ML estimates for known or invented materials (not calculations)

ML-r2SCAN run on Sc2SnY (01-15) surface in R-3m finished: electron work function = 3.40 eV